Estimated by a model fitted to DFT

Calculations on YZn (100) (Pm-3m) on a PdCu3 (110) (Pm-3m) substrate with ML-predicted r2SCAN+rVV10 yield a separation work of 4.1 J m-2. With ML-predicted r2SCAN+rVV10, we obtain for Fm-3m Ir(100) on Pnma IrGe(001) a separation work of 4.1 J m-2.